Surrogate-model predictions for real and hypothetical materials

- InSe₂H (Pmn2₁, #31): ML-r2SCAN+rVV10 shifted to the HSE06 gap predicted absorption onset relative to the band gap 0.259 eV
- LiBaCuSnS4 (I-4): ML-r2SCAN+rVV10 shifted to the HSE06 gap predicted absorption onset relative to the band gap 0.113 eV
- Ba9Sn2PbO12 (C2/m): ML-r2SCAN shifted to the HSE06 gap predicted absorption onset relative to the band gap 0.314 eV
- K3AgCe2O6 (C2/m): ML-r2SCAN shifted to the HSE06 gap predicted absorption onset relative to the band gap 0.072 eV
- ZrY₄La₂Cs₆Se₂S₁₂ (C2/m, #12): ML-r2SCAN+rVV10 shifted to the HSE06 gap predicted absorption onset relative to the band gap 0.390 eV
- Rb3Er2I9 (R-3c): ML-r2SCAN+rVV10 shifted to the HSE06 gap (remark: 4f levels left out) predicted absorption onset relative to the band gap 0.178 eV
- Mo4H11C8IO (P-1): ML-r2SCAN+rVV10 shifted to the HSE06 gap predicted absorption onset relative to the band gap 0.081 eV
- Cu₁₂Zn₃Sm₃LaO₁₅ (Cc, #9): ML-r2SCAN shifted to the HSE06 gap (remark: 4f levels left out) predicted absorption onset relative to the band gap 0.140 eV
- AlPbVS6 (P42nm): ML-r2SCAN shifted to the HSE06 gap predicted absorption onset relative to the band gap 0.245 eV
- CaSb₂O₆ (Pnma, #62): ML-r2SCAN shifted to the HSE06 gap predicted absorption onset relative to the band gap 0.366 eV
- YCdAsSe (C2/m): ML-r2SCAN+rVV10 shifted to the HSE06 gap predicted absorption onset relative to the band gap 0.454 eV
- Au₂SrGeS₄ (I222, #23): ML-r2SCAN+rVV10 shifted to the HSE06 gap predicted absorption onset relative to the band gap 1.042 eV
- PtTe7Se32 (P1): ML-r2SCAN+rVV10 shifted to the HSE06 gap predicted absorption onset relative to the band gap 0.151 eV
- Ge₇HClKNO₄ (P2₁/c, #14): ML-r2SCAN+rVV10 shifted to the HSE06 gap predicted absorption onset relative to the band gap 0.141 eV
- N₁₄H₁₁BrO₂S (P2₁, #4): ML-r2SCAN+rVV10 shifted to the HSE06 gap predicted absorption onset relative to the band gap 0.052 eV
- VInMgSe₄ (Imma, #74): ML-r2SCAN shifted to the HSE06 gap predicted absorption onset relative to the band gap 0.148 eV